ML estimates.

Calculations on Gd3Si5 on ZnO(10-10) with ML-r2SCAN yield an interface energy of -2.25 J/m².

With ML-r2SCAN, we obtain for Lu5Si3 on ZnTe(110) an interface energy of -0.16 J/m².